Task: estimate the ML-r²SCAN+rVV10 result for rhombohedral Bi3Se4(0001) deposited on hexagonal Pt2Ge(10-10).
Answer: contact potential across the interface -0.41 eV

Task: estimate the ML-r²SCAN+rVV10 result for cubic LaS(100) deposited on trigonal Co2AlSi2(01-11).
Answer: contact potential across the interface -2.71 eV

Q: What does ML-r²SCAN+rVV10 give for P63/mmc La(0001) on P63/mmc Co(0001)?
A: The contact potential across the interface is -1.69 eV.

Task: estimate the ML-r²SCAN+rVV10 result for orthorhombic Nb2C(100) deposited on orthorhombic CaTi2O4(001).
Answer: contact potential across the interface 0.64 eV

Q: What does ML-r²SCAN+rVV10 give for hexagonal Yb3Si5(10-10) deposited on orthorhombic MoGe2(001), lattice match 2?
A: The contact potential across the interface is -0.27 eV.

Task: estimate the ML-r²SCAN+rVV10 result for Pnma NiSi(001) on Fm-3m CoSi2(110).
Answer: contact potential across the interface -0.44 eV

Task: estimate the ML-r²SCAN+rVV10 result for cubic Na(100) deposited on cubic TiRu(110).
Answer: contact potential across the interface -1.96 eV

Task: estimate the ML-r²SCAN+rVV10 result for hexagonal Co(0001) deposited on hexagonal Ta4AlC3(0001).
Answer: contact potential across the interface 0.21 eV

Q: What does ML-r²SCAN+rVV10 give for cubic Fe4N(100) deposited on cubic Pt(100)?
A: The contact potential across the interface is -1.55 eV.

Task: estimate the ML-r²SCAN+rVV10 result for cubic FeNi3(100) deposited on tetragonal Y2BiO2(001).
Answer: contact potential across the interface 0.55 eV

Task: estimate the ML-r²SCAN+rVV10 result for cubic Sr3SnO(100) deposited on orthorhombic Ta3S2(010).
Answer: contact potential across the interface -2.09 eV

Task: estimate the ML-r²SCAN+rVV10 result for cubic Cu(111) deposited on hexagonal Ti2GaN(0001).
Answer: contact potential across the interface 0.04 eV

Task: estimate the ML-r²SCAN+rVV10 result for Fm-3m CoSi2(111) on Pnma Fe3C(010).
Answer: contact potential across the interface 0.94 eV

Task: estimate the ML-r²SCAN+rVV10 result for hexagonal AuSn(0001) deposited on hexagonal Zr(0001).
Answer: contact potential across the interface 0.15 eV

Q: What does ML-r²SCAN+rVV10 give for monoclinic MoO2(010) deposited on hexagonal V2AlC(0001), lattice match 2?
A: The contact potential across the interface is 1.27 eV.

Q: What does ML-r²SCAN+rVV10 give for Fm-3m Cu(111) on Fm-3m Ca(111)?
A: The contact potential across the interface is 1.78 eV.

Q: What does ML-r²SCAN+rVV10 give for cubic V3Sb(111) deposited on orthorhombic Nb5B6(010)?
A: The contact potential across the interface is -0.39 eV.

Q: What does ML-r²SCAN+rVV10 give for cubic Ta(110) deposited on monoclinic Ta2Se3(10-1)?
A: The contact potential across the interface is 0.38 eV.

Q: What does ML-r²SCAN+rVV10 give for P63/mmc Zr(10-10) on Fm-3m LaBi(100)?
A: The contact potential across the interface is 0.00 eV.

Q: What does ML-r²SCAN+rVV10 give for Im-3m W(111) on P4/mmm SrNb4O6(001)?
A: The contact potential across the interface is 1.36 eV.

Q: What does ML-r²SCAN+rVV10 give for Im-3m Mo(100) on Im-3m V(100), fit 2?
A: The contact potential across the interface is 0.10 eV.

Q: What does ML-r²SCAN+rVV10 give for hexagonal Zr3Al3C5(0001) deposited on cubic Cr(110)?
A: The contact potential across the interface is -1.80 eV.

Q: What does ML-r²SCAN+rVV10 give for I41/amd Sn(110) on P-6m2 WN(10-12)?
A: The contact potential across the interface is 0.15 eV.

Q: What does ML-r²SCAN+rVV10 give for I4/mmm Y2BiO2(101) on Fm-3m Cu(110), fit 4?
A: The contact potential across the interface is -1.12 eV.